# Neural-network predictions for possibly hypothetical materials

- CuGaRh2 (Fm-3m): ML-DFT-r2SCAN (remark: probably metallic, and in good metals electrons carry most of the heat) κ_min 1.10 W/(m K)
- Nb(100)/Ba3V2O8(01-12) stack: ML-r2SCAN+rVV10 d_min (film–substrate) 2.09 Å